Estimates for ideal, clean interfaces

We ran ML-r²SCAN+rVV10 on an In(101) coating on NbO(110) (niobium monoxide structure) (remark: this method has passed no lab check, and failed one on pairs that react) and found that its work of separation W_sep is 2.15 J m⁻².
When Pnma SrRuO3(010) on Pm-3m TlBr(110) is calculated with ML-r²SCAN+rVV10 (remark: this method failed a lab check: work of separation), the work of separation W_sep is 0.71 J m⁻².